Estimated by a model fitted to DFT

At the ML-r²SCAN+rVV10 level, Fd-3m YRh2(110) on I41/a BaWO4(112) (remark: this method failed a lab check: work of separation) shows an ideal work of separation of 1.17 J m⁻².
According to ML-r²SCAN+rVV10, zirconium dihydride (101) grown on CaZn2As2(0001) (remark: this method failed a lab check: work of separation) has an ideal work of separation of 1.28 J m⁻².
According to ML-r²SCAN+rVV10, PtTe(0001) grown on BaCu2O2(100) (remark: this method failed a lab check: work of separation) has an ideal work of separation of 0.73 J m⁻².
At the ML-r²SCAN+rVV10 level, hafnium(0001) bonded to beryllium oxide (11−20) (wurtzite structure) (remark: this method failed a lab check: a work of adhesion's change between two substrates) shows an ideal work of separation of 1.22 J m⁻².
According to ML-r²SCAN+rVV10, Fd-3m ScNi2(100) on P63/mmc Hf2S(0001) has an ideal work of separation of 3.86 J m⁻².
According to ML-r²SCAN+rVV10, nickel subsulfide (10-11) grown on PdCoO2(0001) has an ideal work of separation of 3.27 J m⁻².
According to ML-r²SCAN+rVV10, lanthanum tristannide (110) grown on chromium aluminum carbide (0001) has an ideal work of separation of 3.16 J m⁻².
At the ML-r²SCAN+rVV10 level, scandium trialuminide (110) grown on calcium zirconate (001) (remark: this method failed a lab check: work of separation) shows an ideal work of separation of 1.89 J m⁻².
According to ML-r²SCAN+rVV10, R-3m Ba3V2O8(01-12) on R-3c RhF3(10-14) has an ideal work of separation of 1.45 J m⁻².
According to ML-r²SCAN+rVV10, Im-3m Ta(110) on P63mc Ru7B3(11-20) has an ideal work of separation of 6.28 J m⁻².
At the ML-r²SCAN+rVV10 level, NbAu2(10-10) grown on arsenic telluride (001) (remark: this method failed a lab check: work of separation) shows an ideal work of separation of 2.86 J m⁻².
At the ML-r²SCAN+rVV10 level, Fm-3m NiSi2(111) on Fddd Ag2SO4(001) (remark: this method failed a lab check: work of separation) shows an ideal work of separation of 1.37 J m⁻².